a-Al2O3 with a LuTi overlayer / ML-r2SCAN meta-GGA (remark: a learned potential made the glass) / unrelaxed W_sep: 4.00 J m-2
triclinic IrSb7Te16F48 (P1) / ML-r²SCAN+rVV10 / estimated energy band gap: 0.43 eV
amorphous Al46Zr29Si25 oxynitride with 32% N / ML-r²SCAN+rVV10 (remark: a learned potential made the glass) / formation energy: -2.61 eV per atom
Pt, phosphorus dissolved at low concentration / ML-r2SCAN meta-GGA / enthalpy of dissolution of the solute from its elemental form: 0.37 eV
(10-14)-oriented rhombohedral NiScRh4Ga2 surface (R-3m) / ML-r2SCAN meta-GGA / E_vac − EF: 4.12 eV
Cmc21 MoP2(010) on Pbcn CaB2O4(001) / ML-r²SCAN+rVV10 (remark: this method failed a lab check) / work of separation W_sep: 0.35 J m-2
cubic YB12(110) on cubic InAs(110) / ML-r²SCAN+rVV10 with HSE06 band edges (remark: this method failed a lab check) / Schottky barrier height for electrons: -0.40 eV
tetragonal LiCaYMoO6 (P4mm) / ML-r2SCAN meta-GGA / estimated energy band gap: 2.35 eV
InxGa1−xP (x = 0.6875)–Si1−xSnx (x = 0.03125) heterointerface on GaAs(001) / ML-HSE06 + spin-orbit coupling (remark: this method failed a lab check) / valence band discontinuity ΔEv (positive if higher in In0.6875Ga0.3125P): -0.29 eV
tetragonal LaPt2SbAs (P4/nmm) / ML-r2SCAN meta-GGA / plasma frequency: 3.76 eV
monoclinic Sr2P2S6 (P21/c), nitrogen atom occupying a sulfur lattice site, in the growth that favours it most / ML-r²SCAN with HSE06 band edges (remark: further charges may be stable) / formation energy (EF = Eg/2): 1.59 eV
monoclinic V2Ni6Rh (C2/m) / ML-r2SCAN meta-GGA / estimated energy band gap: 0.00 eV
amorphous Si63Hf37 oxynitride with 60% N / ML-r²SCAN+rVV10 (remark: a learned potential made the glass) / Young's modulus: 162 GPa
Ag (Fm-3m), dilute La solute / ML-r2SCAN meta-GGA / enthalpy of dissolution of the solute from its elemental form: 0.04 eV
orthorhombic Ba3ZrSe5 (Cmcm) / ML-r2SCAN meta-GGA / enthalpy of formation: -2.09 eV per atom
orthorhombic perovskite KNbO3(010)/tetragonal CuGaS2(110) / ML-r²SCAN+rVV10 (remark: this method failed a lab check) / work of separation W_sep: 0.92 J m-2
GaAs/In0.1875Al0.0625Ga0.75As0.8125P0.1875 on GaAs(110) / ML-HSE06 + spin-orbit coupling (remark: this method failed a lab check) / valence band discontinuity ΔEv (positive if higher in GaAs): 0.05 eV
RhPtAl4 (Pbam) / ML-r2SCAN meta-GGA / plasma frequency: 4.59 eV
(110)-oriented monoclinic Ru(SCN)2 surface (C2/m), from the bulk band edges / ML-r²SCAN+rVV10 / ionization potential: 5.67 eV
triclinic C15H15FN2O2 (P-1) / ML-r²SCAN+rVV10 / effective mass (holes): 10.3 m_0
BaxSr1−xHfO3 (x = 0.5)–SrHfO3 heterointerface on BaSn0.25Ti0.75O3(001) / an ML model of a dielectric-dependent hybrid + spin-orbit coupling (remark: this method failed a lab check) / conduction band discontinuity ΔEc (positive if higher in SrHfO3): 0.37 eV
hexagonal Mg2Ti3O8 (P63mc), niobium atom occupying a titanium lattice site / ML-HSE06 hybrid DFT (remark: further charges may be stable) / (0/-) thermodynamic transition level above the valence band edge: 4.26 eV
R3m MoS2(0001) on P63mc MgS(10-10) / ML-r²SCAN+rVV10 with HSE06 band edges / valence band discontinuity ΔEv (positive if higher in MoS2): 1.05 eV
(010)-oriented monoclinic NdBiO3 surface (P21/m) / ML-r²SCAN+U / γ_surf: 0.53 J m-2
GeO2 (P3121), interstitial H / ML-HSE06 hybrid DFT (remark: further charges may be stable) / (+/0) thermodynamic transition level above the valence band edge: 4.72 eV
In0.625Ga0.375Sb/In0.8125Ga0.1875Sb on In0.8125Al0.1875Sb(001) / ML-HSE06 + spin-orbit coupling (remark: this method failed a lab check) / valence band discontinuity ΔEv (positive if higher in In0.625Ga0.375Sb): 0.04 eV
DyPdAu (P-62m) / ML-r2SCAN meta-GGA / enthalpy of formation: -0.92 eV per atom
tetragonal Li2PaUN4 (I-4m2) / ML-r2SCAN meta-GGA / conduction-band effective mass: 5.2 m_0
tetragonal Cu3Ga (I4/mmm) / ML-r2SCAN meta-GGA / plasma frequency: 8.86 eV
monoclinic Pb8Zr5Sn3O24 (Pm) / ML-r2SCAN meta-GGA / effective mass (holes): 1.14 m_0
triclinic YLuGe4Rh2O14 (P-1) / ML-r2SCAN meta-GGA / estimated energy band gap: 1.92 eV
2L-HfNBr (SG 59) / ML-r²SCAN+rVV10 (remark: this method failed a lab check) / ideal work of separation: 0.254 J m-2